These calculated values have been blurred a little, so none is exact

compound; space group; system; theory; remark; result
ZrSiO4; I41/amd; F on O's site next to N on O's site; approximate HSE06; "F_O–N_O(+5) may not be converged; the host may rearrange around F_O–N_O(+5)"; (5+/2+) thermodynamic transition level above the valence band edge 0.84 eV
zinc blende BN; -; Ca_i diffusion, q=+2; approximate r2SCAN; In r2SCAN a form with the displaced host atom further from the guest, or the host further rearranged, lies up to 0.3 eV below the lowest compact form; 3D migration barrier 2.19 eV
SnO; P4/nmm; Br migration by the interstitial mechanism, tetragonal, charge +1; approximate HSE06; -; migration barrier in the (0 0 1) plane 0.9 eV
3C-SiC; -; Pd_i diffusion, q=+1, unpaired electrons: 1; approximate HSE06; -; 3D migration barrier 1.62 eV
hexagonal GaN; -; complex formed by Cd replacing Ga and F replacing N; approximate HSE06; -; Eb (> 0 is attractive) for Fermi energy at mid-gap 1.59 eV
ordered Hf0.5Zr0.5O2; Pc, No. 7; Mg replacing Hf, ordered arrangement of the alloy atoms; approximate HSE06; "the host may rearrange around Mg_Hf(+1); a lower state of Mg_Hf(+1) may be missing; the host may rearrange around Mg_Hf(0)"; (1+/0) thermodynamic transition level above the valence band edge 0.91 eV
C-type Sc2O3; -; complex formed by Al replacing Sc and Zr replacing Sc; approximate HSE06; -; Eb (> 0 is attractive) for Fermi level at the host's own trapped hole's level 0.07 eV
B4 ZnO; -; complex formed by Li replacing Zn and Li replacing Zn; approximate HSE06; "a level of Li_Zn(0) may be missing; Li_Zn probably holds its hole too weakly here"; Eb (> 0 is attractive) for neutral defects 0.21 eV